## Y3In2Al3O12 (space group P21/m)
ML-HSE06 results
estimated band gap: 5.26 eV

## Bi5Ge2O12 (space group No. 12)
ML-r²SCAN results
estimated band gap: 0.00 eV

## Sr2Pt4Ag3 (space group No. 64), neutral Sr vacancy (V_Sr), Sr-rich
ML-r²SCAN results
formation enthalpy: 3.61 eV

## Mg2Cr2O7 (space group No. 14)
ML-r²SCAN results
εs: 9.5

## glassy PbO-La2O3 (molar ratio 75:25)
ML-r²SCAN+rVV10 results
remark: a learned potential made the glass
elastic modulus: 40.7 GPa

## BaMg2P2(0001) [P-3m1] on InAs(110) [F-43m]
ML-r²SCAN+rVV10 with HSE06 band edges results
valence band offset of the film with respect to the substrate: -0.41 eV

## Cu2Sn2As8PtRh (space group No. 166)
ML-r²SCAN+rVV10 results
shear modulus: 42.4 GPa

## AgCdAsO4 (space group Fdd2)
ML-HSEsol results
εs: 9.9

## (110)-oriented Mg2HgCdSe4 surface (space group No. 121)
ML-r²SCAN results
surface energy: 0.41 J/m²

## MgCo3Si2 (space group No. 180)
ML-r²SCAN results
electron-phonon resistivity at 300 K: 49 μΩ cm

## glassy K2O-Ta2O5-Nb2O5-ZrO2 (molar ratio 42.7:30:9.1:18.2)
ML-r²SCAN+rVV10 results
remark: a learned potential made the glass
elastic modulus: 46.2 GPa

## AlTlSn3N4 (space group No. 72)
ML-r²SCAN+rVV10 results
estimated band gap: 0.00 eV

## BaSrLaAlSe5 (space group Fmmm), (110) surface
an ML model of the study of adsorption in HSE06 (starting from r²SCAN's structures) results
E_ads(H) from HSE06: 0.84 eV

## a-Fe77B10Ti9Si4
ML-r²SCAN results
remark: a learned potential made the glass
material density: 7.05 g cm⁻³

## NaI(100) [Fm-3m] on Ca2AsI(10-14) [R-3m]
ML-r²SCAN+rVV10 with HSE06 band edges results
valence band offset of the film with respect to the substrate: -2.06 eV

## glassy Sb86Te14
ML-r²SCAN results
remark: a learned potential made the glass
static relative permittivity εr: 41.0

## Au(BiF4)F (space group No. 85)
ML-r²SCAN results
formation energy per atom: -1.87 eV atom⁻¹

## (10-13)-oriented YPdSi surface (space group No. 194)
ML-r²SCAN+rVV10 results
work function: 3.53 eV

## magnesium monosulfide (space group No. 186), O incorporated on the S sublattice (O_S), in the growth that favours it most
ML-r²SCAN+rVV10 with HSE06 band edges results
remark: further charges may be stable
defect formation energy with EF halfway between the VBM and CBM: 1.04 eV

## In0.5Ga0.5As/Al0.625Ga0.375As0.375Sb0.625 heterojunction (substrate: InP(001))
ML-HSE06+SOC results
remark: this method failed a lab check
conduction band offset of the second layer with respect to the first layer: 1.01 eV

## Ta(110) on ZnO(10−10) (wurtzite structure)
ML-r²SCAN+rVV10 with HSE06 band edges results
φBn: -0.27 eV

## Y6UGeO14 (space group Fddd), temperature: 300
ML-r²SCAN results
Tr(κL)/3 of the isotopically pure material at room temperature (BTE, r2SCAN functional): 3.7 W m-1 K-1

## BePd/GaN(0001) Schottky contact
ML-r²SCAN with HSE06 band edges results
remark: this method failed a lab check
φBn: 0.86 eV

## (010)-oriented Cr4P3 surface (space group No. 12)
ML-r²SCAN results
r²SCAN adsorption energy of C: 2.25 eV